Properties predicted by machine learning for materials that may not exist (not simulated directly).

With ML-HSE06 with spin–orbit coupling, we obtain for In0.3125Al0.3125Ga0.375As0.625Sb0.375/In0.625Al0.375As0.625Sb0.375 on InAs(001) (remark: this method failed a lab check) a hole barrier from the first layer into the second of 0.09 eV.

Calculations on In0.75Ga0.25As/In0.8125Ga0.1875As0.5Sb0.5 on GaSb(001) with ML-HSE06 with spin–orbit coupling (remark: this method failed a lab check) yield a hole barrier from the first layer into the second of -0.34 eV.

Calculations on the Zn₀.₀₆₂₅Mg₀.₉₃₇₅Se/Hg₀.₁₈₇₅Zn₀.₈₁₂₅S₀.₅Se₀.₅ interface on GaAs(110) with ML-HSE06 with spin–orbit coupling (remark: this method failed a lab check) yield a hole barrier from the first layer into the second of -0.54 eV.

Calculations on the InP₀.₅₆₂₅Sb₀.₄₃₇₅/In₀.₄₃₇₅Al₀.₅₆₂₅Sb interface on In₀.₃₁₂₅Ga₀.₆₈₇₅Sb(001) with ML-HSE06 with spin–orbit coupling (remark: this method failed a lab check) yield a hole barrier from the first layer into the second of -0.17 eV.

With ML-HSE06 with spin–orbit coupling, we obtain for the Zn₀.₃₇₅Cd₀.₆₂₅S/Si₀.₇₁₈₇₅Ge₀.₁₅₆₂₅Sn₀.₁₂₅ interface on Si₀.₇₅Ge₀.₂₅(001) (remark: this method failed a lab check) a hole barrier from the first layer into the second of -1.67 eV.

Calculations on the Al₀.₈₇₅Ga₀.₁₂₅N/In₀.₁₂₅Ga₀.₈₇₅N interface on GaN(0001) with ML-HSE06 with spin–orbit coupling (remark: this method failed a lab check) yield a hole barrier from the first layer into the second of -0.65 eV.

With ML-HSE06 with spin–orbit coupling, we obtain for the In₀.₂₅Ga₀.₇₅P/In₀.₂₅Ga₀.₇₅As₀.₃₁₂₅P₀.₆₈₇₅ interface on In₀.₁₂₅Ga₀.₈₇₅P(001) (remark: this method failed a lab check) a hole barrier from the first layer into the second of -0.26 eV.

With ML-HSE06 with spin–orbit coupling, we obtain for the Zn₀.₄₃₇₅Cd₀.₅₆₂₅Se/In₀.₈₇₅Ga₀.₁₂₅P interface on InP(110) (remark: this method failed a lab check) a hole barrier from the first layer into the second of -0.42 eV.

With ML-HSE06 with spin–orbit coupling, we obtain for GaAs0.125Sb0.875/Al0.4375Ga0.5625As on In0.375Al0.625Sb(110) (remark: this method failed a lab check) a hole barrier from the first layer into the second of 0.42 eV.

With ML-HSE06 with spin–orbit coupling, we obtain for the In₀.₈₇₅Ga₀.₁₂₅As/GaAs interface on AlAs₀.₇₅Sb₀.₂₅(001) (remark: this method failed a lab check) a hole barrier from the first layer into the second of 0.09 eV.

With ML-HSE06 with spin–orbit coupling, we obtain for the Hg₀.₅Cd₀.₅Se/Hg₀.₆₂₅Cd₀.₃₇₅S₀.₈₁₂₅Te₀.₁₈₇₅ interface on ZnTe(001) (remark: this method failed a lab check) a hole barrier from the first layer into the second of -0.01 eV.

With ML-HSE06 with spin–orbit coupling, we obtain for the Si₀.₁₅₆₂₅Ge₀.₈₄₃₇₅/Si₀.₆₅₆₂₅Ge₀.₃₄₃₇₅ interface on Si(001) (remark: this method failed a lab check) a hole barrier from the first layer into the second of 0.53 eV.

With ML-HSE06 with spin–orbit coupling, we obtain for Zn0.5Cd0.5Se/In0.1875Ga0.8125P on InAs0.4375P0.5625(001) (remark: this method failed a lab check) a hole barrier from the first layer into the second of -0.68 eV.

Calculations on the In₀.₃₁₂₅Al₀.₃₁₂₅Ga₀.₃₇₅As₀.₃₁₂₅Sb₀.₆₈₇₅/Al₀.₆₈₇₅Ga₀.₃₁₂₅Sb interface on InAs(110) with ML-HSE06 with spin–orbit coupling (remark: this method failed a lab check) yield a hole barrier from the first layer into the second of 0.00 eV.

Calculations on the GaN/In₀.₁₈₇₅Al₀.₃₁₂₅Ga₀.₅N interface on AlN(0001) with ML-HSE06 with spin–orbit coupling (remark: this method failed a lab check) yield a hole barrier from the first layer into the second of -0.03 eV.

With ML-HSE06 with spin–orbit coupling, we obtain for the Zn₀.₃₇₅Mg₀.₆₂₅S₀.₉₃₇₅Te₀.₀₆₂₅/Zn₀.₆₂₅Cd₀.₃₇₅S interface on AlAs(001) (remark: this method failed a lab check) a hole barrier from the first layer into the second of -0.02 eV.

Calculations on the CdSe₀.₃₁₂₅Te₀.₆₈₇₅/MgSe₀.₂₅Te₀.₇₅ interface on Hg₀.₀₆₂₅Cd₀.₉₃₇₅Te(001) with ML-HSE06 with spin–orbit coupling (remark: this method failed a lab check) yield a hole barrier from the first layer into the second of 0.55 eV.

Calculations on the GaAs₀.₀₆₂₅Sb₀.₉₃₇₅/ZnTe interface on GaSb(001) with ML-HSE06 with spin–orbit coupling (remark: this method failed a lab check) yield a hole barrier from the first layer into the second of 0.72 eV.

With ML-HSE06 with spin–orbit coupling, we obtain for the Zn₀.₈₇₅Cd₀.₁₂₅Se/Zn₀.₈₁₂₅Cd₀.₁₂₅Mg₀.₀₆₂₅Se interface on GaAs(001) (remark: this method failed a lab check) a hole barrier from the first layer into the second of 0.04 eV.

With ML-HSE06 with spin–orbit coupling, we obtain for the Zn₀.₆₂₅Mg₀.₃₇₅S₀.₆₂₅Se₀.₃₇₅/AlSb interface on GaAs₀.₃₇₅Sb₀.₆₂₅(110) (remark: this method failed a lab check) a hole barrier from the first layer into the second of -1.89 eV.

With ML-HSE06 with spin–orbit coupling, we obtain for the AlSb/Zn₀.₃₇₅Mg₀.₆₂₅Te interface on InP(001) (remark: this method failed a lab check) a hole barrier from the first layer into the second of 0.88 eV.

Calculations on the Hg₀.₆₈₇₅Mg₀.₃₁₂₅Te/MgSe₀.₂₅Te₀.₇₅ interface on CdTe(001) with ML-HSE06 with spin–orbit coupling (remark: this method failed a lab check) yield a hole barrier from the first layer into the second of 0.80 eV.

Calculations on the Zn₀.₃₇₅Cd₀.₆₂₅S₀.₀₆₂₅Se₀.₉₃₇₅/In₀.₃₁₂₅Al₀.₆₈₇₅As₀.₈₁₂₅Sb₀.₁₈₇₅ interface on In₀.₅₅Ga₀.₄₅As(001) with ML-HSE06 with spin–orbit coupling (remark: this method failed a lab check) yield a hole barrier from the first layer into the second of -0.82 eV.

Calculations on Al0.0625Ga0.9375As/In0.375Al0.625P on Zn0.25Mg0.75S(001) with ML-HSE06 with spin–orbit coupling (remark: this method failed a lab check) yield a hole barrier from the first layer into the second of 0.84 eV.